Compound; Symmetry; System; Functional; Remark; Result
IrSbTe; No. 14; -; ML-HSE06; -; ε_inf 16.4
Fm-3m CaO(100) on C2/m MnPS3(001); -; -; ML-r²SCAN+rVV10 with HSE06 band edges; -; valence-band offset (CaO minus MnPS3) 1.28 eV
BaLaCaBiO6; No. 4; (100) surface; ML-r2SCAN; -; γ_surf 1.05 J/m2
Sr2NiO3; No. 1; F at the O position; ML-r²SCAN+rVV10 with HSE06 band edges; further charges may be stable; (+1/0) donor level above the valence band 2.00 eV